Output of a DFT surrogate for materials that may not exist (not calculations).

Crystal; Space group; System; Theory; Remark; Result
Sc4Ca3O8; C2/m, no. 12; neutral calcium-site vacancy, μ_Ca at the Ca-rich limit; ML-r2SCAN meta-GGA; -; ΔEf 1.37 eV
rock-salt LiF (100)/monoclinic InGa3N4 (010) [wurtzite (11-20)] heterostructure; -; -; ML-r2SCAN+rVV10 with HSE06 band edges; -; ΔEv (LiF relative to InGa3N4) -4.50 eV
film of cubic NaCl (100) on trigonal SiO2 (01-11); -; -; ML-r2SCAN+rVV10; this method failed a lab check; ideal work of separation 0.70 J/m²
IrTiCa2O6; P21/c, no. 14; neutral oxygen-site vacancy, μ_O at the O-rich limit; ML-r2SCAN meta-GGA; -; ΔEf 3.88 eV
K2RaC2O6; R-3m, no. 166; -; ML-r2SCAN meta-GGA; -; electron effective mass 0.62 m₀
CuMgTi; Cmcm, no. 63; -; ML-r2SCAN+rVV10; -; bulk modulus B0 89 GPa
InAs/AlGaAs (Al content 81.25%) heterojunction, strained to GaAs (110); -; -; ML-HSE06+SOC; this method failed a lab check; ΔEv (InAs relative to Al0.8125Ga0.1875As) 0.86 eV
Ga3La3B2P2S6O11; P-1, no. 2; -; ML-r2SCANh; without LO-TO splitting; highest-frequency Γ mode without LO–TO splitting 1492 cm-1
NbW3B4; Pmm2; -; ML-DFT (PBEsol); -; estimated band gap Eg 0.00 eV
Cs3Ho3Mg3SiAgTe11; P-1, no. 2; 300 K; ML-r2SCAN+rVV10; -; isotopically pure lattice thermal conductivity 0.44 W m-1 K-1
RuAl (110) on a tungsten carbide-type TaN (10−10) substrate; -; -; ML-r2SCAN+rVV10; this method failed a lab check; ideal work of separation 2.85 J/m²
LiLa6CoSn2S16; P-1; -; ML-r2SCAN meta-GGA; -; G-modulus 26.1 GPa
Sc2Sb on BAs(110); -; -; ML-r2SCAN meta-GGA; -; interface energy E_int -0.29 J/m²
Lu5Si3 on Si(111), with segregated La; -; -; ML-r2SCAN with HSE06 band edges; this method failed a lab check; n-type barrier height 0.27 eV
Zr3Si2/SiGe (001) interface; -; -; ML-r2SCAN with HSE06 band edges; this method failed a lab check; n-type barrier height 0.46 eV
PaKO2Se; P4mm, no. 99; -; ML-r2SCAN meta-GGA; -; electron effective mass 16.7 m₀
Sn2GeSe6; P-4, no. 81; -; ML-r2SCAN+D4; -; estimated band gap Eg 1.57 eV
BaSrScFeSnO3; P4/nmm; (203) surface; ML-r2SCAN meta-GGA; -; workfunction 2.36 eV
AlAs0.3125P0.5625Sb0.125/Al0.375Ga0.625As0.6875Sb0.3125 heterojunction, strained to GaP (001); -; -; ML-HSE06+SOC; this method failed a lab check; ΔEv (AlAs0.3125P0.5625Sb0.125 relative to Al0.375Ga0.625As0.6875Sb0.3125) -0.87 eV
(0 1 0) Fe2CoN3 surface; Imm2, no. 44; -; ML-r2SCAN meta-GGA; -; workfunction 4.97 eV
Y31PdSb32; P-43m, no. 215; -; ML-r2SCAN+rVV10; -; bulk modulus B0 63 GPa
(0 0 1) In8Co9Sb2 surface; P-1, no. 2; -; ML-r2SCAN meta-GGA; -; workfunction 4.35 eV
FeTl2SiSe4; Pm, no. 6; -; ML-r2SCAN+rVV10; -; electron effective mass 2.31 m₀
Be3ZnTe4; P-43m, no. 215; substitutional aluminum impurity at the zinc site, in the growth regime where the defect forms most readily; ML-r2SCAN with HSE06 band edges; further charges may be stable; defect formation enthalpy with the Fermi energy at midgap 0.53 eV